Machine-learning estimates, not calculations

According to ML-estimated HSE06, Se at a site normally held by O directly beside the B_Si substitutional defect in α-quartz SiO2 (remark: shallow levels aren't counted) has a position of the 0/-1 level above the VBM of 3.64 eV.
According to ML-HSE06, a Fe interstitial beside Lu at a Hf site in o-HfO2 (Pca21) (remark: shallow levels aren't counted) has a +2/+1 charge-state transition energy above the VBM of 2.07 eV.
At the surrogate HSE06 level, the Be_Ge-S_Si pair in zinc-blende SiGe (an ordered alloy) (remark: shallow levels aren't counted) shows a transition level above valence band (0/-1) of 1.06 eV.
At the ML-HSE06 level, a single F atom replacing C directly beside S substituting for C in 4H-SiC (remark: shallow levels aren't counted) shows a E(+2/+1) − E_VBM of 2.04 eV.
At the ML-estimated HSE06 level, an interstitial Mn atom adjacent to one Cd atom in place of a host Hf atom in Hf0.5Zr0.5O2 in hafnia's polar orthorhombic form, with Hf and Zr in alternate (001) planes (remark: shallow levels aren't counted) shows a +2/+1 charge-state transition energy above the VBM of 2.04 eV.
At the surrogate HSE06 level, interstitial Fe beside N on the Si site in Si-I (remark: shallow levels aren't counted) shows a +1/0 ionization level above the VBM of 0.44 eV.
At the surrogate HSE06 level, C on N's site next to interstitial N in wurtzite AlN (P63mc) (remark: shallow levels aren't counted) shows a transition level above valence band (+1/0) of 1.75 eV.
At the estimated HSE06 level, a complex of a Nb_Zr substitution and a Nb_Zr substitution in baddeleyite (ZrO2) (remark: shallow levels aren't counted) shows a +2/+1 charge-state transition energy above the VBM of 3.6 eV.